Values estimated by a neural network for materials that may not exist (not simulated directly).

Calculations on Mg3Ni5O8 in P63 with ML-HSE06 yield an estimated bandgap energy of 4.77 eV.

With ML-HSE06, we obtain for Mg<sub>8</sub>Ge<sub>16</sub>Se<sub>3</sub>S<sub>35</sub> in Fd-3m an estimated bandgap energy of 0.91 eV.